Machine-learning estimates, not calculations

At the ML-predicted r²SCAN level, interstitial O (Oᵢ) diffusion in diamond-cubic carbon (space group Fd3̄m, #227) (charge state 0) shows a migration barrier of 3.34 eV.